Machine-learning estimates, not calculations

According to ML-HSE06, a single B atom replacing Hf and one Li atom in place of a host Zr atom side by side in Hf0.5Zr0.5O2 in hafnia's polar orthorhombic form, with Hf and Zr in alternate (001) planes has a binding energy of the pair in charge state -4 of 0.12 eV.
At the ML-HSE06 level, the nearest-neighbour configuration of Cd substituting for Hf and substitutional C on the Hf site in monoclinic HfO2 (P21/c) (remark: shallow levels aren't counted) shows a -4/-6 level below the conduction band minimum of 0.21 eV.
At the estimated HSE06 level, interstitial Cr with the Zr_Si substitutional defect as its nearest neighbour in α-quartz SiO2 (P3221) shows a charge-neutral pair binding energy of 0.64 eV.
According to ML-predicted HSE06, the nearest-neighbour configuration of an empty Al lattice site and one P atom in place of a host O atom in theta-Al2O3 has a defect-pair binding energy for P_O(+3) + v_Al(-1) → P_O–v_Al(+2) of 7.23 eV.
According to ML-r2SCAN, the +2 state of Sr(C) diffusing via V(C) in SiC (P63mc) (4H) has a migration barrier of 4.91 eV.
According to ML-HSE06, an extra, interstitial F atom beside F on the Si site in Si-I (remark: shallow levels aren't counted) has a location of ε(+1/0) above the valence band edge of 0.72 eV.
At the ML-HSE06 level, Br(O) diffusing via V(O) [+1] in rutile GeO2 shows an energy barrier for diffusion (excluding formation) of 3.8 eV.
At the ML-predicted HSE06 level, interstitial H directly beside one Mo atom in place of a host Ga atom in zinc-blende GaAs (F-43m) shows a binding energy for E_F pinned at the conduction band's bottom of 0.5 eV.